Machine-learning estimates, not calculations

compound; system; functional; binding energy (positive if they attract) (Bi_C(-1) + Pt_Si(-2) → Bi_C–Pt_Si(-3)) [eV]
4H-silicon carbide; Pt–Bi defect pair (Pt_Si–Bi_C); surrogate HSE06 hybrid DFT; 1.52